1. orthorhombic Ca2ZnWN4 [Pmn21]: ML-HSE06 predicted bandgap energy 3.50 eV
2. a-S-Te-Sn-Si (23 at.% Te, 19 at.% Sn and 8 at.% Si, balance S): ML-r2SCAN (remark: a learned potential made the glass) static dielectric constant 18.2
3. monoclinic Ba6Cu2Sn7(3 1 -1) surface [C2/m]: ML-r2SCAN WF 3.00 eV
4. tetragonal TiCuIn [P4/nmm]: ML-r2SCAN E_f -0.14 eV atom⁻¹
5. P63/m Nb3S4(10-10) on P63/mmc InSe(0001): ML-r2SCAN+rVV10 (remark: this method failed a lab check) work of separation 0.80 J m⁻²
6. InAlAs2(001)–ScGa interface: ML-r2SCAN interfacial energy γ -0.55 J m⁻²
7. amorphous SiO2–HfO2 dielectric stack incorporating a layer of Ga–Ti–O with cation fractions of 75% Ga and 25% Ti: ML-r2SCAN (remark: a learned potential made the glass; this method failed a lab check; the HfO2 is largely crystalline) gate threshold voltage shift 0.108 V
8. rhombohedral Li2ZrTeO6 [R3], vacancy on the oxygen sublattice, under the most favorable growth conditions for the defect: ML-r2SCAN with HSE06 band edges (remark: further charges may be stable) energy of defect formation with the Fermi level at the gap centre 1.79 eV